Estimated by a model fitted to DFT

compound & symmetry & system & method & remark & result \\
\hline
theta-alumina & - & N at an interstitial site complexed with Fe at an interstitial site & surrogate HSE06 & shallow levels aren't counted & (+3/+2) CTL above the VBM 0.82 eV \\
4H-SiC & P63mc & B on C's site next to La on C's site & ML-estimated HSE06 & shallow levels aren't counted & (0/-1) CTL above the VBM 2.03 eV \\
monoclinic HfO2 & P21/c & Cu on Hf's site next to interstitial N & ML-HSE06 & shallow levels aren't counted & (-4/-6) CTL above the VBM 4.29 eV \\
quartz (silica) & No. 154 & Si self-interstitial complexed with substitutional Hf on the Si site & ML-estimated HSE06 & shallow levels aren't counted & (+3/+2) CTL above the VBM 0.17 eV \\
diamond cubic Si & Fd-3m & Au on Si's site next to interstitial Cl & ML-HSE06 & - & pairing energy (positive = bound) for neutral pair from neutral constituents 1.64 eV \\
baddeleyite (zirconia) & - & substitutional Te on the O site complexed with substitutional Fe on the Zr site & surrogate HSE06 & shallow levels aren't counted & (+5/+4) CTL above the VBM 0.62 eV \\
wurtzite GaN & P63mc & Ca on Ga's site next to Ta on Ga's site & ML-estimated HSE06 & shallow levels aren't counted & (+1/0) CTL above the VBM 2.99 eV \\
zinc-blende boron nitride & - & Cu diffusing interstitially, q = 0 & ML-HSE06 & - & migration barrier 0.85 eV \\